{"compound": "Sr₄NF₅", "space_group": "Immm, orthorhombic", "method": "ML-DFT-HSE06", "electronic permittivity": 2.7}
{"compound": "Zn3Si2Hg3Ge4As12", "space_group": "P1", "method": "ML-DFT-r2SCAN", "electronic permittivity by r2SCAN": 15}
{"compound": "KCuHfSe₂S", "space_group": "Cmcm, orthorhombic", "method": "ML-r2SCANh", "electronic permittivity": 6.7}
{"compound": "LiSb₃O₈", "space_group": "P4₂/mmc, tetragonal", "method": "ML-r2SCANh", "electronic permittivity": 3.8}